# Learned estimates of DFT results for materials that may not exist

According to ML-r2SCAN+rVV10 and r2SCAN, Mg5Te4S in R3m has an electron Fröhlich coupling constant of 0.7.
According to ML-r2SCAN+rVV10 and r2SCAN, tetragonal CaLa2S4 (calcium lanthanum sulfide) in I-42d, #122 has an electron Fröhlich coupling constant of 1.6.
According to ML-r2SCAN meta-GGA, orthorhombic Li6ScAlZn2SeS7 in Pmm2, #25 has an electron Fröhlich coupling constant of 2.2.
According to ML-r2SCAN meta-GGA, tetragonal Rb2CdGeSeS3 in P4mm, #99 has an electron Fröhlich coupling constant of 1.7.
At the ML-r2SCAN meta-GGA level, tetragonal LuSnO4 (lutetium tin oxide) in I-4, #82 shows an electron Fröhlich coupling constant of 3.7.
According to ML-r2SCAN meta-GGA, monoclinic YMo2BiO9 (yttrium molybdenum bismuth oxide) in P21/c, #14 has an electron Fröhlich coupling constant of 4.
At the ML-r2SCAN meta-GGA level, orthorhombic Tb6In2W3O21 (terbium indium tungsten oxide) in Pnma, #62 shows an electron Fröhlich coupling constant of 5.
According to ML-r2SCAN meta-GGA, tetragonal LaAgOTe in P4/nmm, #129 has an electron Fröhlich coupling constant of 1.4.
According to ML-r2SCAN meta-GGA, monoclinic BaHf(PO4)2 in C2/m, #12 has an electron Fröhlich coupling constant of 6.
According to ML-r2SCAN+rVV10 and r2SCAN, RbSnI3 in Pnma has an electron Fröhlich coupling constant of 4.
At the ML-r2SCAN meta-GGA level, monoclinic Ca4O(VO4)2 in P21, #4 shows an electron Fröhlich coupling constant of 11.
According to ML-r2SCAN meta-GGA, hexagonal In2O2(CN2) in P63/mmc, #194 has an electron Fröhlich coupling constant of 1.5.
At the ML-r2SCAN+U level, monoclinic Ca2Cu3O8 (calcium copper oxide) in C2/m, #12 shows an electron Fröhlich coupling constant of 1.5.
At the ML-r2SCAN meta-GGA level, CuTaO3 in C2/m shows an electron Fröhlich coupling constant of 4.
According to ML-r2SCAN meta-GGA, stannite Ag2ZnSnTe4 has an electron Fröhlich coupling constant of 0.11.
According to ML-r2SCAN meta-GGA, MgS2 in Pa-3 has an electron Fröhlich coupling constant of 1.3.
At the ML-r2SCAN meta-GGA level, orthorhombic CsTeO2F in Pnma, #62 shows an electron Fröhlich coupling constant of 7.
According to ML-r2SCAN meta-GGA, monoclinic C9H18O5 in P21, #4 has an electron Fröhlich coupling constant of 5.
According to ML-r2SCAN+U, monoclinic Sr2SnMoO6 (strontium tin molybdenum oxide) in P21/c, #14 has an electron Fröhlich coupling constant of 3.2.
According to ML-r2SCAN+rVV10 and r2SCAN, Rb2MnSe2 in Ibam has an electron Fröhlich coupling constant of 1.7.
At the ML-r2SCAN meta-GGA level, monoclinic TmY3S6 (thulium yttrium sulfide) in P21/c, #14 shows an electron Fröhlich coupling constant of 1.9.
According to ML-r2SCAN meta-GGA, orthorhombic TlH2AsS3 in Pna21, #33 has an electron Fröhlich coupling constant of 2.6.
According to ML-r2SCAN+rVV10 and r2SCAN, Cs3Y2Br9 in P63/mmc has an electron Fröhlich coupling constant of 8.
At the ML-r2SCAN meta-GGA level, NH4B3O5 in C2/c shows an electron Fröhlich coupling constant of 2.2.